Values estimated by a neural network for materials that may not exist (not simulated directly):

## Re$_{2}$Fe$_{2}$TeSe$_{6}$S (No. 2)
ML-r2SCAN+rVV10 results
energy separation to the next valence band of the same spin: 0.060 eV

## LaNdIrO6 (P-31c)
ML-DFT (r2SCAN) results
energy separation to the next valence band of the same spin: 0.015 eV

## Na3LiCo2O6 (C2)
ML-r2SCAN+U results
energy separation to the next valence band of the same spin: 0.056 eV

## VBrAs (No. 156)
ML-r2SCAN+U+rVV10 results
energy separation to the next valence band of the same spin: 0.070 eV